Estimates from a network trained on simulations for known or invented materials (not first-principles results).

tetragonal Al4Pd5Cu (P4/mmm, tetragonal) by ML-r2SCAN → universal anisotropic index 4